Estimated by a model fitted to DFT

crystal; space group; case; functional; remark; result
bixbyite In₂O₃; -; C–vacancy pair moving on the In sublattice, doubly negative; ML-r2SCAN meta-GGA; -; migration barrier 2.46 eV
AlAs; F-43m; Zn migration by the interstitial mechanism, zinc-blende, charge +2; ML-predicted HSE06 hybrid DFT; -; migration barrier 0.59 eV
ordered Hf₀.₅Zr₀.₅O₂; Pc, no. 7; W-Cu pair (W_Hf–Cu_Zr), ordered alloy structure; ML-predicted HSE06 hybrid DFT; shallow levels aren't counted; triple donor level (3+/2+) above E_v 0.3 eV
rutile SnO₂; -; Zn-Li pair (Zn_Sn–Li_Sn); estimated HSE06 hybrid DFT; -; binding energy for n-type limit, E_F = E_c (energy released on pairing) -2.03 eV
cuprite Cu₂O; -; B interstitial migration, triply positive; estimated r2SCAN meta-GGA; -; migration barrier 0.77 eV
aluminum nitride AlN; -; Pd interstitial migration, doubly positive; surrogate r2SCAN meta-GGA; -; migration barrier 1.53 eV
4H-SiC; -; N-I pair (N_C–I_Si); ML-estimated HSE06 hybrid DFT; -; binding energy for neutral defects (energy released on pairing) 2.25 eV
zinc selenide ZnSe; -; Ti–vacancy pair moving on the Zn sublattice, net charge 0; ML-r2SCAN meta-GGA; -; migration barrier 1.55 eV
β-Si₃N₄; -; Zn-S pair (Zn_Si–S_N); estimated HSE06 hybrid DFT; shallow levels aren't counted; transition level (−/3−) below E_c 0.07 eV
ZnO; P63mc; Bi migration by the interstitial mechanism, wurtzite, charge +5; estimated r2SCAN meta-GGA; -; migration barrier 1.88 eV
Al2O3; C2/m; Co migration by the interstitial mechanism, θ-phase, charge +1; ML-estimated r2SCAN meta-GGA; -; migration barrier 0.28 eV
baddeleyite (ZrO₂); -; H-Ag pair (Hᵢ–Ag_Zr); ML-estimated HSE06 hybrid DFT; -; binding energy for (Ag_Zr-Hᵢ)• from Ag_Zr× + Hᵢ• (energy released on pairing) 0.53 eV
zinc-blende CdTe; F-43m; Br on Te's site next to Y on Cd's site; surrogate HSE06 hybrid DFT; shallow levels aren't counted; transition level (2+/0) above E_v 1.36 eV
gallium phosphide GaP; -; Sc-Mg pair (Sc_Ga–Mg_Ga); estimated HSE06 hybrid DFT; -; binding energy for (Mg_Ga-Sc_Ga)′ from Mg_Ga′ + Sc_Ga× (energy released on pairing) 0.01 eV
gallium arsenide GaAs; -; Be-B pair (Be_Ga–B_Ga); ML-HSE06 hybrid DFT; -; binding energy for (B_Ga-Be_Ga)′ from B_Ga× + Be_Ga′ (energy released on pairing) -0.07 eV
cubic Y2O3; Ia-3; C on O's site next to interstitial Mn; ML-HSE06 hybrid DFT; -; binding energy for (C_O-Mnᵢ)•••• from C_O•• + Mnᵢ•• (energy released on pairing) 0.47 eV
alpha-quartz SiO₂; P3₂21, no. 154; F-Se pair (Fᵢ–Se_O); ML-predicted HSE06 hybrid DFT; shallow levels aren't counted; donor level (+/0) above E_v 2.88 eV
gallium nitride GaN; -; Ga-Ge pair (Gaᵢ–Ge_Ga); ML-predicted HSE06 hybrid DFT; -; binding energy for (Ge_Ga-Gaᵢ)•• from Ge_Ga• + Gaᵢ• (energy released on pairing) -0.23 eV
indium phosphide InP; -; Ta-S pair (Ta_In–S_P); ML-HSE06 hybrid DFT; shallow levels aren't counted; triple donor level (3+/2+) above E_v 0.36 eV
polar orthorhombic HfO₂; -; Cd interstitial migration, doubly positive; ML-estimated r2SCAN meta-GGA; -; migration barrier 1.59 eV
C; Fd-3m; Ag on C's site next to Cr on C's site; ML-predicted HSE06 hybrid DFT; shallow levels aren't counted; donor level (+/0) above E_v 1.76 eV
h-BN; P6₃/mmc, no. 194; H-Sr pair (Hᵢ–Sr_B); surrogate HSE06 hybrid DFT; -; binding energy for neutral defects (energy released on pairing) 5.25 eV
rutile GeO2; P42/mnm; Ba on Ge's site next to Na on Ge's site; ML-HSE06 hybrid DFT; -; binding energy for (Ba_Ge-Na_Ge)• from Ba_Ge• + Na_Ge× (energy released on pairing) 2.82 eV
A-La₂O₃; -; Lu-Ga pair (Lu_La–Ga_La); ML-HSE06 hybrid DFT; shallow levels aren't counted; transition level (0/2−) below E_c 0.93 eV
magnesium oxide MgO; -; Pd interstitial migration, singly positive; ML-predicted r2SCAN meta-GGA; -; migration barrier 0.57 eV
Ge; Fd-3m; P migration by the interstitial mechanism, diamond-cubic, charge 0; ML-estimated HSE06 hybrid DFT; -; migration barrier 0.47 eV
zinc-blende Si₀.₅Ge₀.₅; F-43m, no. 216; W-P pair (W_Si–P_Ge), ordered alloy structure; ML-estimated HSE06 hybrid DFT; shallow levels aren't counted; acceptor level (0/−) above E_v 0.96 eV
Si; -; Co–vacancy pair moving on the Si sublattice, net charge 0; surrogate r2SCAN meta-GGA; -; migration barrier 1.14 eV
wurtzite BeO; P63mc; interstitial Be next to interstitial Cu; ML-estimated HSE06 hybrid DFT; shallow levels aren't counted; transition level (−/3−) above E_v 8.98 eV
MoS2; P63/mmc; Ag migration by the interstitial mechanism, bulk 2H, charge +2; ML-predicted r2SCAN meta-GGA; -; migration barrier 0.65 eV
fluorite-type CoSi₂; -; Ni–vacancy pair moving on the Co sublattice; surrogate r2SCAN meta-GGA; -; migration barrier 2.63 eV
ZnTe; F-43m; N on Te's site next to S on Te's site; ML-estimated HSE06 hybrid DFT; -; binding energy for n-type limit, E_F = E_c (energy released on pairing) 0.04 eV